Estimated by a model fitted to DFT

According to ML-estimated r²SCAN+rVV10, the tetragonal MnGa(001)/chalcopyrite ZnSnSb$_2$(100) interface (remark: this method failed a lab check: work of separation) has an ideal work of separation of 2.14 J/m².